These notes report only estimates from a machine-learned model of what the named methods would give, not calculations or measurements. Some random noise has been added.

The surrogate r2SCAN meta-GGA value of the best-site segregation energy for Sc3Si5 on SiGe(110) with an extra nitrogen atom between lattice sites at the interface (remark: an idealized interface) is -2.7 eV.
Method: surrogate r2SCAN meta-GGA; property: best-site segregation energy; structure: an interface between NbCrN and Si(100) containing substitutional carbon on the Si site (remark: an idealized interface); value: -0.4 eV.
We consider a single nitrogen interstitial where CuZn meets Ge(111) (remark: an idealized interface), for which the surrogate r2SCAN meta-GGA best-site segregation energy (interface minus semiconductor interior) is about -1.42 eV.
We consider the nitrogen interstitial at the Ge(111) face beneath a layer of Ni3Si (Cu3Au type) (remark: an idealized interface), for which the surrogate r2SCAN meta-GGA minimum segregation energy (interface minus semiconductor interior, at the most favourable site) is -1.6 eV.
Surrogate r2SCAN meta-GGA dopant segregation energy (positive if the dopant prefers the semiconductor interior to every interface site) for a single niobium interstitial at the plane of contact between TaNi3 (relaxed from COD 1522612) and Si(100) (remark: an idealized interface): -2.8 eV.
For a system consisting of an interface between Sc2O3 and Si3Ge(001) containing interstitial tungsten (remark: an idealized interface; a learned potential made the glass), the surrogate r2SCAN meta-GGA segregation energy per dopant atom is -0.7 eV.
For an interstitial tantalum atom placed at the VRh3-on-Si(111) interface (remark: an idealized interface), we find the surrogate r2SCAN meta-GGA energy of segregation (dopant at the optimal interface site minus dopant in the semiconductor) to be -3.2 eV.
[surrogate r2SCAN meta-GGA] The interfacial segregation energy (energy at the preferred interface site, taking the semiconductor interior as zero) for a single aluminum interstitial located at the Si(111)/Pt2Sn3 (relaxed from COD 1522860) boundary (remark: an idealized interface) is -2.8 eV.
For the segregation energy (energy change on moving the dopant from inside the semiconductor to its most stable interface site) for a single oxygen interstitial at the interface of VSi2 (CrSi2 type) on SiGe(100) (remark: an idealized interface), the surrogate r2SCAN meta-GGA value is -1.0 eV.
For one zinc atom in place of a host Si atom located at the SiGe(100)/Ni3Ge boundary (remark: an idealized interface), we find the surrogate r2SCAN meta-GGA dopant segregation energy to be about -0.98 eV.
For one beryllium atom in place of a host Si atom at the Si(110) face beneath a layer of Ag (fcc) (remark: an idealized interface), the dopant segregation energy expected from surrogate r2SCAN meta-GGA is about -1.3 eV.
System: the boron-on-Si substitution at the buried interface of Ir-covered Si(111) (remark: an idealized interface); functional: surrogate r2SCAN meta-GGA; best-site segregation energy (interface minus semiconductor interior): -0.4 eV.
With the surrogate r2SCAN meta-GGA functional, the dopant segregation energy for manganese at an interstitial site at the interface between TiN (rock salt) and Si(100) (remark: an idealized interface) works out to -1.9 eV.
The value we adopt for the surrogate r2SCAN meta-GGA segregation energy (energy change on moving the dopant from inside the semiconductor to its most stable interface site) of an interstitial molybdenum atom at the interface of Si(100) with an overlayer of Pt (fcc) (remark: an idealized interface) is -2.2 eV.
Surrogate r2SCAN meta-GGA puts the segregation energy (energy change on moving the dopant from inside the semiconductor to its most stable interface site) for the sulfur interstitial sitting between the Cd (hcp) film and the Si(100) surface (remark: an idealized interface) at -2.79 eV.
In surrogate r2SCAN meta-GGA, the best-site segregation energy (interface minus semiconductor interior) associated with the gallium-on-Si substitution at the interface that SiGe(110) forms with VGe2 (remark: an idealized interface) is -0.6 eV.
